Estimated by a model fitted to DFT

crystal, functional, remark, result
Cu3Au(111) in contact with W-terminated WC(0001) (tungsten carbide type), estimated r2SCAN+rVV10, "this method has passed no lab check, and failed one on pairs that react", ideal work of separation (W_sep) 4 J/m²
Cd(0001) in contact with LaInO3(100) (orthorhombic perovskite type), estimated r2SCAN+rVV10, this method failed a lab check: a work of adhesion's change between two substrates, ideal work of separation (W_sep) 0.7 J/m²
cubic C(111)/orthorhombic CsO(011), estimated r2SCAN+rVV10, -, separation work 0.6 J/m²
hexagonal PtSn(10-10)/tetragonal ZnGeAs2(110), estimated r2SCAN+rVV10, this method failed a lab check: work of separation, separation work 1.5 J/m²
Fm-3m InTe(111) on P-3m1 Sc2C(0001), estimated r2SCAN+rVV10, -, separation work 2.5 J/m²
P6/mmm ThIr5(0001) on P6/mmm AlB2(0001), estimated r2SCAN+rVV10, -, separation work 6.5 J/m²
rhombohedral PtTe(0001)/Pu2C3-type Y2C3(110), estimated r2SCAN+rVV10, -, separation work 1.7 J/m²
cubic Nb3Pt(111)/cubic FeRh(100), estimated r2SCAN+rVV10, -, separation work 4.3 J/m²
Pb(001) in contact with WB(112) (α-MoB type), estimated r2SCAN+rVV10, "this method has passed no lab check, and failed one on pairs that react", ideal work of separation (W_sep) 1.6 J/m²
cubic NaCl(110)/TiO2(112) (I41/amd), estimated r2SCAN+rVV10, -, separation work 0.3 J/m²
fcc Co(110)/orthorhombic ThSe2(101), estimated r2SCAN+rVV10, this method failed a lab check: work of separation, separation work 2 J/m²
rock-salt TbAs(100)/antiperovskite K3OI(100), estimated r2SCAN+rVV10, this method failed a lab check: work of separation, separation work 1.1 J/m²